Compound  Symmetry  Method  Long-wavelength refractive-index anisotropy
CsK2Ag3As2  No. 166  ML-r2SCAN+rVV10 shifted to the HSE06 gap  0.132
Y(SO4)Cl  No. 122  ML-r2SCAN shifted to the HSE06 gap  0.047
C12H13NO6  No. 9  ML-r2SCAN+rVV10 shifted to the HSE06 gap  0.248
Cs3IF8  I4/mmm  ML-r2SCAN shifted to the HSE06 gap  0.0049
K3LaAc2Po6  No. 12  ML-r2SCAN+rVV10 shifted to the HSE06 gap  0.167
Tl2ReI2Br4  I4/m  ML-r2SCAN+rVV10 shifted to the HSE06 gap  0.069
C7H6N4Cd  No. 2  ML-r2SCAN+rVV10 shifted to the HSE06 gap  0.29
BaSrSb4N8  P21/c  ML-r2SCAN+rVV10 shifted to the HSE06 gap  0.092
Rb2EuTa5O15  Pbam  ML-r2SCAN shifted to the HSE06 gap  0.042
BaAl2S4  No. 148  ML-r2SCAN shifted to the HSE06 gap  0.029
CsLaY3Co2Se8  No. 12  ML-r2SCAN shifted to the HSE06 gap  0.192
GdTaO2(SeO3)2  No. 3  ML-r2SCAN shifted to the HSE06 gap  0.100
KPbClF2  No. 63  ML-r2SCAN shifted to the HSE06 gap  0.053
KMgInBr6  No. 149  ML-r2SCAN+rVV10 shifted to the HSE06 gap  0.0197
Ba2BeAs2  No. 36  ML-r2SCAN+rVV10 shifted to the HSE06 gap  0.200
K2VNiCl7  No. 107  ML-r2SCAN+U+rVV10 shifted to the HSE06 gap  0.032
C15H13F2NO4  No. 2  ML-r2SCAN+rVV10 shifted to the HSE06 gap  0.42
As7H17C14SeN  No. 38  ML-r2SCAN+rVV10 shifted to the HSE06 gap  0.33
ZnGa2SiAs4  No. 121  ML-r2SCAN shifted to the HSE06 gap  0.0131
NiHfTeO6  P42nm  ML-r2SCAN+U shifted to the HSE06 gap  0.092
C15H13Cl4N3Cu  Imm2  ML-r2SCAN+rVV10 shifted to the HSE06 gap  0.249
RbK2LaCl6  No. 146  ML-r2SCAN shifted to the HSE06 gap + SOC  0.0053
AlSnSe3  R-3  ML-r2SCAN+rVV10 shifted to the HSE06 gap  0.36
Na7LuTl7Hg7F45  P21/m  ML-r2SCAN shifted to the HSE06 gap  0.0170